Estimated by a model fitted to DFT

* film of tetragonal FePt(100) on tetragonal CuInSe2(103): ML-r2SCAN+rVV10 (remark: this method failed a lab check: work of separation) work of separation W_sep 2.22 J/m2
* film of TaN(10-10) [P-6m2] on trigonal IrGe4(10-11): ML-r2SCAN+rVV10 work of separation W_sep 0.9 J/m2
* film of rhombohedral Sb(0001) on trigonal SrGeTeO6(11-22): ML-r2SCAN+rVV10 (remark: this method failed a lab check: work of separation) work of separation W_sep 0.8 J/m2
* film of tetragonal FePd(101) on monoclinic Ga4GeO8(20-1): ML-r2SCAN+rVV10 (remark: this method failed a lab check: work of separation) work of separation W_sep 0.77 J/m2
* film of trigonal SiO2(10-11) on cubic Ag2O(100): ML-r2SCAN+rVV10 work of separation W_sep 1.91 J/m2
* film of cubic LuIr2(110) on orthorhombic Sr3GeO(100): ML-r2SCAN+rVV10 (remark: this method failed a lab check: work of separation) work of separation W_sep 2.42 J/m2
* film of trigonal IrGe4(10-11) on rhombohedral Ti8C5(01-12): ML-r2SCAN+rVV10 work of separation W_sep 2.85 J/m2
* film of hexagonal Zr(10-11) on orthorhombic Sr2Sn(001): ML-r2SCAN+rVV10 (remark: this method failed a lab check: work of separation) work of separation W_sep 1.59 J/m2
* film of cubic LaMg2(100) on hexagonal TaB2(10-12): ML-r2SCAN+rVV10 work of separation W_sep 3.51 J/m2
* film of hexagonal Zr(10-10) on cubic ZnTe(110): ML-r2SCAN+rVV10 (remark: this method failed a lab check: work of separation) work of separation W_sep 2.09 J/m2
* film of cubic TmIn3(111) on tetragonal NbBO4(100): ML-r2SCAN+rVV10 (remark: this method failed a lab check: work of separation) work of separation W_sep 1.66 J/m2
* film of hexagonal Tc(10-11) on cubic YB12(111): ML-r2SCAN+rVV10 work of separation W_sep 6.13 J/m2
* film of cubic Al(110) on tetragonal Y2BiO2(101): ML-r2SCAN+rVV10 work of separation W_sep 1.22 J/m2
* Cd(0001) on HfSi(210) (FeB structure): ML-r2SCAN+rVV10 (remark: this method has passed no lab check, and failed one on pairs that react) work of separation W_sep 1.48 J/m2
* Fm-3m Cu(111) on Pm-3m YbPd(110): ML-r2SCAN+rVV10 work of separation W_sep 2.61 J/m2
* Fddd TiSi2(010) on Pnnm CaBr2(110): ML-r2SCAN+rVV10 (remark: this method failed a lab check: work of separation) work of separation W_sep 0.48 J/m2
* film of cubic Mo(110) on orthorhombic BaCeO3(001): ML-r2SCAN+rVV10 (remark: this method failed a lab check: work of separation) work of separation W_sep 2.03 J/m2
* WSi2(101) covered by Pt(001): ML-r2SCAN+rVV10 (remark: this method has passed no lab check, and failed one on pairs that react) work of separation W_sep 4.76 J/m2
* SnO2-terminated BaSnO3(001) covered by Rh(111): ML-r2SCAN+rVV10 (remark: this method failed a lab check: a work of adhesion's change between two substrates) work of separation W_sep 1.98 J/m2
* film of cubic Ta(110) on orthorhombic TiB(210): ML-r2SCAN+rVV10 work of separation W_sep 4.68 J/m2
* film of cubic HfN(100) on hexagonal Os(10-10): ML-r2SCAN+rVV10 work of separation W_sep 4.11 J/m2
* Cmce Ba2PdF6(100) on Imma Zn2SnO4(001) [spinel (100)]: ML-r2SCAN+rVV10 work of separation W_sep 1.14 J/m2
* N-terminated tungsten carbide-structured TaN(10−12) covered by Li(110): ML-r2SCAN+rVV10 (remark: this method has passed no lab check, and failed one on pairs that react) work of separation W_sep 2.47 J/m2
* film of cubic CdS(110) on cubic ZnTe(100): ML-r2SCAN+rVV10 work of separation W_sep 0.59 J/m2